According to ML-r2SCAN+rVV10 shifted to the HSE06 gap, C₉H₈Cl₃NO₂ in P-1 has a real refractive index (589 nm) of 1.81.

According to ML-r2SCAN shifted to the HSE06 gap with spin–orbit coupling, GaLaO₃ in P2₁/m has a real refractive index (589 nm) of 1.91.

According to ML-r2SCAN+rVV10 shifted to the HSE06 gap, Si₂Ge₃As₃P₂ in R-3c has a real refractive index (589 nm) of 3.83.

At the ML-r2SCAN shifted to the HSE06 gap level, UNa₂O₂F₄ in C2/m shows a real refractive index (589 nm) of 1.57.

At the ML-r2SCAN shifted to the HSE06 gap with spin–orbit coupling level, Bi3O2Cl5 in Pnma shows a real refractive index (589 nm) of 2.42.

According to ML-r2SCAN shifted to the HSE06 gap, YK₂F₅ in Pnma has a real refractive index (589 nm) of 1.46.

At the ML-r2SCAN+rVV10 shifted to the HSE06 gap level, CsThH2Cl8 in P-1 shows a real refractive index (589 nm) of 1.72.

At the ML model of an independent-particle absorption spectrum (r2SCAN, shifted to HSE06's gap) level, LiMg4Cl3Al4O12 in C2/m shows a real refractive index (589 nm) of 1.67.